Surrogate-model predictions for known or invented materials:

According to ML-r2SCAN+rVV10 with HSE06 band edges, tetragonal Sn(100) on monoclinic Y2SiO5(10-1) (remark: this method failed a lab check) has a p-type barrier height of 4.19 eV.
At the ML-r2SCAN+U shifted to the HSE06 gap level, CeU3AgO12 [C2/c, no. 15] shows an α_dir(589 nm) of 0.0 per μm.
At the ML-r2SCAN+rVV10 shifted to the HSE06 gap level, Cs3LuF6 [P4_2/m, no. 84] shows a refractive index perpendicular to the c axis at 589 nm of 1.48.
At the ML-DFT-r2SCAN level, Y2Pd2Be [Cm, no. 8] shows a ρλ along the worst axis of 26.6 ×10⁻¹⁶ Ω m².
At the ML-DFT-r2SCAN level, Be2ZnPo3 [Pbam, no. 55] shows an electronic polarizability of 29.9 Å³ per formula unit.
At the ML-DFT-r2SCAN level, Ca3Sc3Co12Ir2Ru2 [F222] shows a free-carrier plasma energy without interband screening of 2.71 eV.
According to ML-DFT-r2SCAN, MgPdGe2Pt [I4mm, no. 107] has an elastic constant C44 of 16.8 GPa.
At the ML-DFT-r2SCAN level, LiNiSi [P4/nmm, no. 129] shows a vm of 3.52 km/s.